Q: What does ML-r2SCAN+rVV10 with HSE06 band edges give for a K vacancy (V(K)) in triclinic K₈Na₂In₂OS₇ (No. 1) (growth conditions most conducive to defect formation) (remark: further charges may be stable)?
A: The midgap formation energy is 0.68 eV.

Task: estimate the ML-r2SCAN with HSE06 band edges result for a C vacancy (V(C)) in monoclinic Y₃TlC₂O₆ (No. 12) (growth conditions most conducive to defect formation) (remark: further charges may be stable).
Answer: midgap formation energy 1.49 eV

Q: What does ML-r2SCAN+rVV10 with HSE06 band edges give for Rh on O's site in Sr7Ga7O20 (R32) (in the growth that favours it most) (remark: further charges may be stable)?
A: The midgap formation energy is 3.09 eV.

Q: What does ML-r2SCAN+rVV10 with HSE06 band edges give for substitutional Zr on the Pr site (Zr(Pr)) in tetragonal PrOBr (No. 129) (growth conditions most conducive to defect formation) (remark: further charges may be stable)?
A: The midgap formation energy is -0.30 eV.

Task: estimate the ML-r2SCAN with HSE06 band edges result for an Ag vacancy (V(Ag)) in tetragonal Ag₂BeSnSe₄ (No. 82) (growth conditions most conducive to defect formation) (remark: further charges may be stable).
Answer: midgap formation energy 0.24 eV

Task: estimate the ML-r2SCAN with HSE06 band edges result for a Ba vacancy (V(Ba)) in hexagonal BaFe(BO₃)F₂ (No. 176) (growth conditions most conducive to defect formation) (remark: further charges may be stable).
Answer: midgap formation energy 2.67 eV

Task: estimate the ML model of the study of a defect (r2SCAN, against HSE06's band edges) result for interstitial H in Cu2CdSiSe4 (Pmn21) (remark: further charges may be stable).
Answer: defect formation energy (DFE) with EF at the center of the band gap, under defect-favoring growth conditions 1.83 eV

Q: What does an ML model of the study of a defect (r2SCAN, against HSE06's band edges) give for substitutional C on the Si site (C(Si)) in monoclinic Cu₂ZnSiTe₃S (No. 8) (remark: further charges may be stable)?
A: The defect formation energy (DFE) with EF at the center of the band gap, under defect-favoring growth conditions is 2.91 eV.

Task: estimate the ML-r2SCAN with HSE06 band edges result for Ge on Cd's site in CdGe3PbO9 (P3m1) (in the growth that favours it most) (remark: further charges may be stable).
Answer: midgap formation energy -0.98 eV

Q: What does ML-r2SCAN with HSE06 band edges give for P vacancy in LiTbP4O12 (C2/c) (in the growth that favours it most) (remark: further charges may be stable)?
A: The midgap formation energy is 5.02 eV.

Task: estimate the ML-r2SCAN with HSE06 band edges result for Cl on O's site in KBePO4 (Pna21) (in the growth that favours it most) (remark: further charges may be stable).
Answer: midgap formation energy 2.31 eV

Task: estimate the ML-r2SCAN with HSE06 band edges result for substitutional C on the Sb site (C(Sb)) in half-Heusler TaRuSb (growth conditions most conducive to defect formation) (remark: further charges may be stable).
Answer: midgap formation energy 6.09 eV